Within ML-r2SCAN+D3, amorphous GaGeTeSe (atomic ratio Ga:Ge:Te:Se = 20:17:25:38) (remark: a learned potential made the glass) is found to have a per-atom formation energy of -0.27 eV per atom. AlGaHgGeAs4(001) [P222, No. 16] was studied in ML-r2SCAN, where its surface energy γ equals 0.61 J m⁻². Within ML-r2SCAN+rVV10, InAc2LiS5 [Cmc2_1, No. 36] is found to have a hole effective mass mh* of 1.24 m0. SnAg2Ca5(312) [I4/mcm, No. 140] was studied in ML-r2SCAN, where its WF equals 2.92 eV.